# Estimates from a network trained on simulations for materials that may not exist

With ML-r2SCAN shifted to the HSE06 gap, we obtain for TmSi2O13P3 (P321) a Δn at 589 nm of 0.0137.
Calculations on FrCs2Na6Tl3I12 (P2/m) with ML-r2SCAN+rVV10 shifted to the HSE06 gap yield a Δn at 589 nm of 0.0250.
With ML-r2SCAN shifted to the HSE06 gap, we obtain for MgScGaO$_{4}$ (Imma) a Δn at 589 nm of 0.028.
With ML-r2SCAN+rVV10 shifted to the HSE06 gap, we obtain for BaCa$_{2}$Se$_{3}$ (P$\bar{3}$m1) a Δn at 589 nm of 0.0200.
Calculations on SrCaSi2P4 (P-3) with ML-r2SCAN shifted to the HSE06 gap yield a Δn at 589 nm of 0.233.
Calculations on NbIn$_{2}$SbO$_{8}$ (P2/c) with ML-r2SCAN shifted to the HSE06 gap yield a Δn at 589 nm of 0.098.
Calculations on CsRhTe$_{2}$F$_{2}$ (C2/c) with ML-r2SCAN+U shifted to the HSE06 gap yield a Δn at 589 nm of 1.57.
With ML-r2SCAN+U shifted to the HSE06 gap, we obtain for Hg$_{3}$WSe$_{2}$F$_{6}$ (P$\bar{1}$) a Δn at 589 nm of 0.46.